| Crystal | Symmetry | System | Theory | Remark | Result |
|---|---|---|---|---|---|
| SrLa5Sn3 | P6_3/mcm, #193 | - | ML-DFT-r2SCAN | - | intrinsic resistivity at 300 K 141 μΩ·cm |
| Sc3CdC2 | P63/mmc | - | ML-DFT-r2SCAN | - | plasma energy 3.29 eV |
| Sc4Rh3Pd | R-3m, #166 | rhodium vacancy migration, path: the easiest | ML-r2SCAN on a learned potential's paths | - | migration barrier 1.81 eV |
| single-layer gallium telluride on a silver(100) electrode | - | - | ML-r2SCAN+rVV10 | - | unrelaxed separation energy per unit area 0.63 J m⁻² |
| NaSc3Te4 | I4/mmm, #139 | (105) surface plane | ML-RPBE | - | E_vac − E_F 3.18 eV |
| Y3Cd4H3Br5Cl9 | R3m, #160 | - | ML-r2SCAN+rVV10 | - | electron effective mass 0.65 m0 |
| AgSrGaTe3 | Cm, #8 | - | ML-r2SCAN+rVV10 | - | formation energy -0.80 eV/atom |
| a-HfO2 with an YNb overlayer | - | - | ML-DFT-r2SCAN | a learned potential made the glass | unrelaxed interfacial separation energy per unit area 3.47 J m⁻² |
| LaY2Ag3I12 | P-6, #174 | (10-12) surface plane | ML-DFT-r2SCAN | - | surface energy 0.11 J m⁻² |
| PbCrO(BO3) | Pnma | - | ML-DFT-r2SCAN | - | electron effective mass 1.61 m0 |
| ordered NbMo1.5W1.5HSe8 | Pm, #6 | - | ML-r2SCAN+rVV10 | - | formation energy -0.73 eV/atom |
| Er6CoTe2 | Imm2, #44 | - | ML-r2SCAN+rVV10 | - | shear modulus G 35.8 GPa |